Estimated by a model fitted to DFT

At the ML-predicted r2SCAN+rVV10 level, the Ta(110)/KNdTe2(10-11) interface (remark: this method failed a lab check: work of separation) shows a work of separation of 1.15 J/m².
At the ML-predicted r2SCAN+rVV10 level, the Nb6C5(110)/MoB(001) interface shows a work of separation of 3.94 J/m².
According to ML-predicted r2SCAN+rVV10, the Pd3Te2(010)/KMgH3(100) interface (remark: this method failed a lab check: work of separation) has a work of separation of 0.82 J/m².
According to ML-predicted r2SCAN+rVV10, the Pt2Si(101)/Ge2ON2(010) interface (remark: this method failed a lab check: work of separation) has a work of separation of 1.95 J/m².
At the ML-predicted r2SCAN+rVV10 level, the RuAl(110)/LuPd(111) interface shows a work of separation of 3.37 J/m².
At the ML-predicted r2SCAN+rVV10 level, the VB(010)/Mg(0001) interface shows a work of separation of 2.83 J/m².
At the ML-predicted r2SCAN+rVV10 level, the V2C(110)/Li2PdO2(011) interface (remark: this method failed a lab check: work of separation) shows a work of separation of 2.48 J/m².
According to ML-predicted r2SCAN+rVV10, the Xe(111)/Ag5SbS4(110) interface has a work of separation of 0.19 J/m².
According to ML-predicted r2SCAN+rVV10, Pm-3m RuAl(100) on Ima2 Ba2In2O5(100) (remark: this method failed a lab check: work of separation) has a work of separation of 3.12 J/m².
According to ML-predicted r2SCAN+rVV10, C2/c BiVO4(110) on P63/mmc BN(0001) has a work of separation of 0.34 J/m².
According to ML-predicted r2SCAN+rVV10, R-3m GeSb2Te4(0001) on C2221 Y3TaO7(110) has a work of separation of 0.37 J/m².
According to ML-predicted r2SCAN+rVV10, the YScO3(110)/Ca3Ti2O7(110) interface has a work of separation of 2.17 J/m².
According to ML-predicted r2SCAN+rVV10, the Nb4N5(001)/SmRh(100) interface has a work of separation of 3.4 J/m².
At the ML-predicted r2SCAN+rVV10 level, the AgScSe2(10-10)/Tl2PtCl6(111) interface shows a work of separation of 0.33 J/m².
According to ML-predicted r2SCAN+rVV10, Ir(001) in contact with andalusite-structured Al2SiO5(001) (remark: this method failed a lab check: a work of adhesion's change between two substrates) has a work of separation of 1.28 J/m².
At the ML-predicted r2SCAN+rVV10 level, the TlInSe2(211)/InP(100) interface shows a work of separation of 0.77 J/m².
According to ML-predicted r2SCAN+rVV10, the NiSi2(110)/CoSn2(100) interface has a work of separation of 1.29 J/m².
At the ML-predicted r2SCAN+rVV10 level, the GeAsSe(001)/KBr(100) interface shows a work of separation of 0.21 J/m².
At the ML-predicted r2SCAN+rVV10 level, Pm-3m SrMg(100) on F-43m AgI(100) (remark: this method failed a lab check: work of separation) shows a work of separation of 1.58 J/m².
According to ML-predicted r2SCAN+rVV10, the W2C(010)/FePd(001) interface has a work of separation of 5.14 J/m².
At the ML-predicted r2SCAN+rVV10 level, Fm-3m ZrB12(111) on R-3c Ga2O3(0001) (remark: this method failed a lab check: work of separation) shows a work of separation of 1.92 J/m².
According to ML-predicted r2SCAN+rVV10, R-3m PtCoO2(11-20) on I-4 InPS4(100) (remark: this method failed a lab check: work of separation) has a work of separation of 0.86 J/m².
According to ML-predicted r2SCAN+rVV10, I-42m Cu2HgSiTe4(001) on I-43m Li3NbO4(100) has a work of separation of 0.49 J/m².
According to ML-predicted r2SCAN+rVV10, P63/mmc Mg(10-11) on R-3m KLaO2(10-14) (remark: this method failed a lab check: work of separation) has a work of separation of 0.5 J/m².
According to ML-predicted r2SCAN+rVV10, the CuAu3(110)/SiO2(100) [P4_12_12] interface (remark: this method failed a lab check: work of separation) has a work of separation of 1.71 J/m².
According to ML-predicted r2SCAN+rVV10, Fm-3m Co(111) on Im-3m Na(111) has a work of separation of 1.5 J/m².
According to ML-predicted r2SCAN+rVV10, the Ir(110)/BaNbO3(111) interface has a work of separation of 4.01 J/m².
At the ML-predicted r2SCAN+rVV10 level, P4/mmm FePt(001) on Fm-3m Pb(100) shows a work of separation of 2.26 J/m².
At the ML-predicted r2SCAN+rVV10 level, the Al(100)/Ru(10-11) interface shows a work of separation of 4.79 J/m².
According to ML-predicted r2SCAN+rVV10, P213 RuSi(100) on Pnnm PtO2(100) has a work of separation of 3.25 J/m².
At the ML-predicted r2SCAN+rVV10 level, Ru(0001) in contact with calcite-structured CaCO3(10−14) (remark: this method failed a lab check: a work of adhesion's change between two substrates) shows a work of separation of 0.85 J/m².
At the ML-predicted r2SCAN+rVV10 level, F-43m CdSe(100) on F-43m HfPdSn(100) shows a work of separation of 1.9 J/m².